Estimated by a model fitted to DFT

ML-HSE06 gives the Ga_In-H_i complex in zinc-blende InP (remark: shallow levels aren't counted) a distance of the +1/-1 level below the conduction band of 0.02 eV.
ML-estimated HSE06 gives interstitial sodium beside a Mn_i interstitial in 3C-SiC (remark: shallow levels aren't counted) a distance of the +3/+2 level below the conduction band of 1.74 eV.
ML-HSE06 gives Te substituting for N immediately neighbouring a vacant N site in β-Si3N4 (remark: shallow levels aren't counted) a charge transition level (-2/-3) below the conduction band minimum of 0.14 eV.
estimated HSE06 predicts that a calcium atom occupying a zirconium site paired with an extra, interstitial oxygen atom in HfZrO4 (space group Pc) (an ordered alloy) (remark: shallow levels aren't counted) has a transition level below conduction band (+2/0) of 4.7 eV.
ML-predicted HSE06 predicts that the V_Zr-Cr_i pair in monoclinic ZrO2 (remark: shallow levels aren't counted) has a transition level below conduction band (-1/-2) of 2.21 eV.
ML-HSE06 predicts that W at a site normally held by C and H at an interstitial site on neighbouring sites in diamond (remark: shallow levels aren't counted) has a 0/-1 transition level relative to the CBM (downward) of 0.5 eV.
surrogate HSE06 predicts that the nearest-neighbour configuration of a single P atom replacing Ga and a single F interstitial in wurtzite GaN (space group P63mc) (remark: shallow levels aren't counted) has a +1/-1 thermodynamic level below the CBM of 0.03 eV.
estimated HSE predicts that a B atom occupying a Si lattice site complexed with the vanadium interstitial in zircon-type ZrSiO4 (remark: shallow levels aren't counted) has an Ec − ε(+/0) of 2.08 eV.
ML-predicted HSE06 gives an interstitial Cr atom in the first coordination shell of one S atom in place of a host O atom in α-quartz SiO2 (remark: shallow levels aren't counted) a charge transition level (+1/0) below the conduction band minimum of 3.12 eV.
ML-predicted HSE06 gives a Nb_Ga substitution next to an extra, interstitial F atom in InGaZnO4 (space group P2/m) (an ordered alloy) (remark: shallow levels aren't counted) a CBM-referenced depth of ε(+2/+1) of 2.74 eV.
ML-HSE06 gives the Al_B-Cr_i pair in bulk hexagonal BN (remark: shallow levels aren't counted) a +2/+1 thermodynamic level below the CBM of 4.02 eV.